Estimates for ideal, clean interfaces

Calculations on Fm-3m LaS(100) on P4/mmm TiAlN2(001) [rock salt (100)] with surrogate r²SCAN+rVV10 yield a work per unit area to separate the interface into two free surfaces of 1.03 J/m2.